# Predictions of a model fitted to DFT for known or invented materials

formula; space group; functional; plasmonic quality −ε1/ε2 at 633 nm
Mg6Ni5Rh; #65; ML-DFT-r2SCAN; 0.70
Sr6Zn5N7; #123; ML-DFT-r2SCAN; 0.00
CaBa2As5; #63; ML-DFT-r2SCAN; 0.01
Zr2TeAl3; #25; ML-DFT-r2SCAN; 0.00